crystal  space group  method  remark  result
Zr2TiB6Pd2  P-62m  ML-DFT (r2SCAN)  -  G-modulus 131 GPa
SnNiSb(110) surface  F-43m, #216  ML-DFT (r2SCAN)  -  surface energy 0.54 J m-2
V2Hf3Si3(511) surface  C2/m, #12  ML-DFT-PBEsol  -  WF 4.07 eV
a-Se-Ge-Te (10 at.% Ge and 7 at.% Te, balance Se)  -  ML-r2SCAN+rVV10  a learned potential made the glass  tensile modulus 12.8 GPa
film of ZrW on zirconia  -  ML-DFT (r2SCAN)  a learned potential made the glass  rigid work of separation 3.84 J m-2
CdZnTe2(110)/chromium monoboride interface  -  ML-DFT (r2SCAN)  -  interface energy E_int 2.25 J m-2
orthorhombic nickel monosilicide (111)/trirutile magnesium antimonate (101) contact  -  ML-r2SCAN+rVV10 with HSE06 band edges  this method failed a lab check  barrier height Φ_Bn 0.07 eV
platinum(111) bonded to C-terminated ζ-Fe2N-structured ditungsten carbide (110)  -  ML-r2SCAN+rVV10  this method failed a lab check  work of separation 3.67 J m-2